a-InMgAlGaOx (In:Mg:Al:Ga = 32:28:25:15) by ML-r2SCAN+rVV10 (remark: a learned potential made the glass) -> Young modulus 119 GPa